Hf4C2CuS in P-6m2 by ML-r²SCAN => G 89 GPa
Ag2ZnSiSe4 in I-4, No. 82 by ML-HSE06 (remark: without LO-TO splitting) => maximum zone-center phonon frequency (no LO-TO splitting) 405 cm⁻¹